Estimates, from a fitted model

Columns: ML-estimated work function [eV]; ML-estimated formation enthalpy per atom [eV/atom]
TlYTe2 3.80 -1.2
FeLuS3 4.68 -1.4
HoP6 4.12 -0.54
Sn2Gd2Sb4S11 5.01 -0.9
O0.95Sb0.05 6.05 -0.03
La0.4Ca0.6Si6 4.26 -0.17
EuV2 3.02 0.09
Sr0.25Mg0.75N6.09 4.95 0.15
H4O3 5.48 -0.77
Pb0.35Sn0.35In0.24Ge0.06Te 4.75 -0.34
BrCCuO 4.93 -0.54
Hg3Al2K4S4Se4 4.78 -1.0
Cr3Sn2S2 4.46 -0.46
Y3SnPd2Mn 3.29 -0.75
TeC 4.61 0.67
PtC 5.45 0.29
FeSTe [P213] 4.64 -0.34
MoZr2 3.63 -0.10
Fe2Se3 5.06 -0.35
BC4S4F3 [P21/c] 5.38 -0.57
TlBi0.71Sb0.29Te2 4.75 -0.25
Er0.9Nb0.1 3.21 -0.06
Ru2CsSb2 1.80 -0.30
La0.9Sr0.1MnO3 4.38 -3.0
Se0.95Ga0.05 5.07 -0.05
PrTeHO5 5.19 -2.1
Ba0.63Gd0.37B6 2.89 -0.44
InH5CBr3N2 4.95 -0.49
Pr0.15Ca0.85B6 2.77 -0.43
MnFe3O 4.14 -0.62
Er4Ge3S12 5.12 -1.4
Cd0.9Sn0.1 4.10 -0.01